| crystal | symmetry | case | method | remark | result |
|---|---|---|---|---|---|
| a-Nb20Ge37Sb26Se17 | - | - | ML-r2SCAN+rVV10 | a learned potential made the glass | ρ 5.87 g/cm^3 |
| K4NaAg3Te20 | Fdd2 | - | ML-DFT (r2SCAN) | - | clamped-ion permittivity ε∞ computed with the r2SCAN functional 13.4 |
| junction between Si0.28125Ge0.71875 and AlP, (001) orientation, at the in-plane lattice constant of InP | - | - | ML-HSE06 with spin–orbit coupling | this method failed a lab check | valence band offset of Si0.28125Ge0.71875 with respect to AlP 1.14 eV |
| CaRuB3 | Pnma, no. 62 | - | ML-DFT (r2SCAN) | - | shear modulus G 120 GPa |
| Hf2IrZr | P2_1/m, no. 11 | (1 1 1) face | ML-DFT (r2SCAN) | - | E_vac − EF 3.97 eV |
| La3Mg4Si4 | Immm, no. 71 | neutral lanthanum vacancy, La-rich | ML-DFT (r2SCAN) | - | ΔEf 2.96 eV |
| Co2RhIr3 | R-3m | - | ML-DFT (r2SCAN) | - | resistivity ρ at 300 K 16.2 μΩ·cm |
| SrBeAl4Cu23Sn2Au | Cm | (010) surface | ML-DFT (r2SCAN) | - | surface energy per unit area 1.34 J/m2 |
| a-(La2O3)0.44(Nb2O5)0.36(B2O3)0.2 | - | - | ML-r2SCAN+rVV10 | a learned potential made the glass | ΔEf -3.26 eV/atom |
| HfSc5AlIr3 | Cmmm, no. 65 | - | ML-hybrid DFT (HSE06) | - | estimated bandgap 0.00 eV |
| BeTe (001)/Pd2As interface | - | - | ML-r2SCAN with HSE06 band edges | this method failed a lab check | electron Schottky barrier 2.01 eV |
| CaAg2P2 | I4/mmm, no. 139 | - | ML-DFT (r2SCAN) | - | bulk modulus 83 GPa |
| Rb2Ag2Cu2NbVTe8 | P1, no. 1 | - | ML-r2SCAN+rVV10 | - | r2SCAN-BTE orientationally averaged lattice thermal conductivity at 300 K in the isotopically pure limit 0.38 W/m·K |
| YBiMg2O6 | R3 | - | ML-hybrid DFT (HSE06) | - | estimated bandgap 3.44 eV |
| MoSe2 (0001) on Ba2ZnO3 (001) | - | - | ML-r2SCAN+rVV10 with HSE06 band edges | - | valence band offset of MoSe2 with respect to Ba2ZnO3 0.50 eV |
| BaCeN2 | Cm, no. 8 | - | ML-DD-r2SCANH with spin-orbit coupling | - | estimated bandgap 1.67 eV |